Calculated results with some random noise added

{"compound": "monoclinic hafnia", "space_group": "#14", "system": "Li_i-Ti_Hf", "method": "approximate HSE06", "(+/0) level relative to the valence band maximum [eV]": 3.35}